Machine-learning estimates for possibly hypothetical materials

Formula & Symmetry & Method & Remark & Result \\
\hline
Rb2Sr4HgSb2As2 & Cmc2_1 & ML-r2SCAN+rVV10 & - & estimated band-gap energy 0.88 eV \\
BiMoO4F & P2_1/m & ML-r2SCAN+D4 & - & estimated band-gap energy 3.19 eV \\
junction between GaAs and Al0.25Ga0.75As0.8125Sb0.1875 on GaAs(110) & - & ML-HSE06 with spin–orbit coupling & this method failed a lab check & conduction-band edge of Al0.25Ga0.75As0.8125Sb0.1875 above that of GaAs 0.22 eV \\
C2/m AlWO4(20-1) on P63mc CdBr2(0001) [4H polytype] & - & ML-r2SCAN+rVV10 & this method failed a lab check & separation work 0.22 J/m^2 \\